| compound | symmetry | method | transverse contraction ratio |
|---|---|---|---|
| Hf3SnMo2Ru2 | R-3m | ML-r2SCAN | 0.306 |
| Sr4InGaHgAu | Amm2 | ML-r2SCAN | 0.304 |
| YIr8Nb2 | C2/m | ML-r2SCAN | 0.286 |
| Zr2AuAl | P4_2/m | ML-r2SCAN | 0.348 |